Note: every value here is a machine-learned estimate of the named method's result; none was calculated or measured. Some random noise has been added.

Q: What is the estimated HSE06 defect-pair binding energy for an extra N atom between lattice sites and one Ni atom in an interstitial position on neighbouring sites in Si (remark: all defects neutral)? A: 1.32 eV.
The estimated HSE06 defect-pair binding energy for S on the O sublattice in the first coordination shell of a single H interstitial in TiO2 (P42/mnm) (remark: all defects neutral) is 0.1 eV.
For Ca(111) in contact with TiN(110) (rock salt structure) across an interface containing C at an areal density of 5.0 nm^-2 (remark: this method has passed no lab check, and failed one on pairs that react), estimated r2SCAN+rVV10 gives the relaxed work of adhesion as 2.5 J/m².
The estimated HSE06 prediction for the defect-pair binding energy of a single Zn interstitial in the first coordination shell of a single Ni interstitial in LaAlO3 (remark: all defects neutral) is 0.6 eV.
In the case of Hf occupying one Si site immediately neighbouring a single Pt interstitial in Si, the association energy (energy released on pairing, with all species neutral) from estimated HSE06 is about 2.6 eV.
